Rough figures, taken from calculations and perturbed at random

Calculations on the vacancy-aluminum pair (V_C–Al_Si) in 4H-SiC (P6₃mc) with approximate HSE yield an ε(0/-1) − Ev of 2.83 eV.

With approximate HSE, we obtain for lanthanum incorporated on the hafnium sublattice in o-HfO₂ (Pca2₁) (remark: the host may rearrange around La_Hf(+1)) an ε(+1/0) − Ev of 0.85 eV.

Calculations on the lanthanum-calcium pair (La_Zr–Ca_Zr) in baddeleyite (ZrO₂) with approximate HSE (remark: the host may rearrange around Ca_Zr–La_Zr(-1)) yield an ε(-1/-3) − Ev of 1.64 eV.

Calculations on the scandium-carbon pair (Sc_Ga–C_Ga) in α-GaN with approximate HSE yield an ε(+2/+1) − Ev of -0.33 eV.